Estimates, from a fitted model

# ML-estimated fundamental band gap [eV]; ML-estimated Debye characteristic temperature [K]
K₂W₃Cr₃O₁₆ is 1.9 335
Mg₃CeP₃ is 0.9 388
As1.2P0.8PbO6 is 4.5 346
K2PdAs2Se6 is 1.4 156
Ca₀.₉₆Li₀.₀₄F₂ is 11.4 506
Ti(WO₄)₂ is 3.4 336
Li₀.₈₁Rb₀.₁₉GaSe₂ is 3.0 241
P2₁/c Ag₃ScF₆ is 3.8 212
Im3̄ EuCu₃Co₄O₁₂ is 0.09 544
MnH₉S₃N₂O₂ is 2.9 299
R-3m GaBiSe3 is 1.2 178
Ca2Cu(ClS)2 is 1.7 286
AuAlS₂ is 2.9 243
Ga₂HgTe₄ is 1.3 178
Sr₃Fe₂PBrO₇ is 2.4 362
Ba₆Bi₂GeSe₁₁ is 1.4 181
Sb₀.₉₅Ho₀.₀₅Cl₅ is 2.9 133
GaSiTe is 1.5 234
Bi₃BSeO₉ is 3.1 270
Ca3P2(SeO4)4 is 5.2 354
Pnma KNa₀.₉₅Au₀.₀₅Te is 2.5 185
Al₆S₁₀Pb is 3.2 308
RbNd₅SiS₁₀ is 2.8 269
AgBiS₁.₈Se₀.₂ is 0.9 179
Cu₀.₀₄Mn₃.₉₆Nb₂O₉ is 2.8 457
EuSbSe₄Sr is 1.2 188
K₄PbCl₆ is 4.3 182
Fe2O2.97S0.03 is 2.2 573
Cd4Ge2I3 is 1.8 148
EuIn₂Ir₄Sn₄ is 0.20 241
SrMgZnN₂ is 2.2 465
BaPr₂Se₄ is 2.1 219